Surrogate-model predictions

We ran ML-HSE06 on Bi on C moving with a neighbouring V_C carrying total charge -2 in SiC (space group F-43m) (3C) and found that its energy barrier for diffusion (excluding formation) is 4.96 eV.